Output of a DFT surrogate for real and hypothetical materials

barium cadmium pyrophosphate [P-1] / ML-DFT (r2SCAN) / enthalpy of formation: -2.60 eV/atom
YAlSiO5 [P21/c] / ML-optB86b-vdW / enthalpy of formation: -3.34 eV/atom